These calculated values have been blurred a little, so none is exact.

Based on approximate HSE06, the binding energy of the complex (isolated defects minus complex) for Fermi level at the conduction band minimum for a pair made of Hf-site Y and Hf-site La (Y_{Hf}–La_{Hf}) in monoclinic HfO2 is estimated at 0.2 eV.
In the case of Co migration by the vacancy mechanism in W (Im-3m, bcc, on W's site, paired with a vacancy of W), the vacancy formation energy from approximate r²SCAN is 3.9 eV.
Going by approximate r²SCAN, the valence band offset of Al0.5Ga0.5As with respect to GaAs for the interface between Al0.5Ga0.5As and the GaAs(001) substrate should be about -0.1 eV.
For the a-HfO2–crystalline MoC interface (remark: a learned potential made the glass), the approximate r²SCAN work of separation W_sep without relaxation is 1.02 J/m².
For a pair made of Si on the C site and C on the Si site (Si_{C}–C_{Si}) in 4H-SiC (P63mc), the transition level ε(1+/0) measured from the VBM at the approximate HSE06 level of theory is 0.4 eV.
In the approximate HSE06 description of a pair made of Si-site Hf and N-site C (Hf_{Si}–C_{N}) in β-Si3N4, the binding energy of the complex (isolated defects minus complex) for neutral defects is -0.3 eV.
Here the E(Ga site, bulk GaAs) − E(main interface site) for boron substituted for aluminum or gallium at the interface between Al0.25Ga0.75As and the GaAs(001) substrate (1.56×10¹⁴ per cm²) is given by approximate r²SCAN as about 0.0 eV.
Modelling the orthorhombic LaRhO3(100)/orthorhombic HfGeTe4(010) heterointerface with approximate r2SCAN+rVV10 with HSE06 band edges, one finds that the conduction band offset of LaRhO3 with respect to HfGeTe4 is about 0.87 eV.
With exchange and correlation described by approximate r²SCAN, the upper bound on the migration barrier in the (0 1 0) plane for Be interstitial migration in polar orthorhombic HfO2 (charge state +2) is 0.81 eV.
Approximate HSE06 with spin–orbit coupling puts the conduction band offset of In0.0625Ga0.9375Sb with respect to Al0.25Ga0.75Sb for the AlxGa1−xSb (x = 0.25)/InxGa1−xSb (x = 0.0625) heterojunction, pseudomorphic on GaSb(001) at -0.1 eV.
Approximate r2SCAN (VASP, relaxed) | B-doped a-Ti0.50(Si,Ge)0.50/Si0.5Ge0.5 contact sample 6 (dopant on Si site 1, plane 3, coordination: 2 Ge + 2 Si) | change in n-type Schottky barrier height | 0.25 eV
Entry for CaI2/MoS2 bilayer (remark: this method failed a lab check: barrier for holes): approximate r2SCAN+rVV10 with HSE06 band edges valence band offset of MoS2 with respect to CaI2 = about 0.5 eV.
For Bi2Te3/ZrS2 bilayer, the approximate r2SCAN+rVV10 with HSE06 band edges conduction band offset of Bi2Te3 with respect to ZrS2 is about -0.02 eV.
